{"formula": "Pmn2₁ WTe₂(001) contact to F-43m ZnSe(110)", "xc": "ML-r2SCAN+rVV10 with HSE06 band edges", "remark": "this method failed a lab check", "φBn [eV]": 0.8}
{"formula": "Pm-3m ScRh₃(110) contact to R-3m AgInO₂(01-12)", "xc": "ML-r2SCAN+rVV10 with HSE06 band edges", "remark": "this method failed a lab check", "φBn [eV]": -0.1}
{"formula": "P4/mcc NbTe₄(100) contact to I4₁/amd YVO₄(100)", "xc": "ML-r2SCAN+rVV10 with HSE06 band edges", "remark": "this method failed a lab check", "φBn [eV]": 0.9}
{"formula": "Fm-3m Co2FeSi(100) on P63mc CdSe(10-10)", "xc": "ML-r2SCAN+rVV10 with HSE06 band edges", "remark": "this method failed a lab check", "φBn [eV]": 0.0}